Estimates, from a fitted model

Columns: ML-estimated elastic constant c11 [GPa]; ML-estimated formation enthalpy [eV/at.]
Ho2Sn5Te9O31 is 95 -1.7
Pt(WO4)2 is 178 -1.7
Mn(WO4)2 is 166 -2.1
O3Al4 is 266 -2.4
Sr5Ba2ClF13 is 105 -4.1
Ga3In is 70 -0.04
Ag0.3Ge0.7 is 105 0.08
Pt2K3Br3O13 is 55 -0.71
Mg7Rb3 is 28.6 0.01
F [P63/mmc] is 6.7 -0.22
ZnSr4SCl8 is 56 -2.5
CuI2 is 28.0 -0.23
Ga5Ge3 is 88 -0.03
Al0.6Ga0.4AsO4 is 61 -2.1
PdNbMo is 348 -0.19
TlIn0.8Cr0.2Se2 is 44.7 -0.56
NaAsPtSe3 is 54 -0.52
RbCa0.8Cd0.2F3 is 102 -3.5
NbMn4Ti12 is 181 -0.12
LiCl0.8I0.2O3 is 55 -0.8
FeC2 is 436 0.31
Mo0.98Zr0.02 is 452 -0.02
Fe0.5Ni3.5 is 248 -0.08
Rh3Br13C is 25.7 -0.39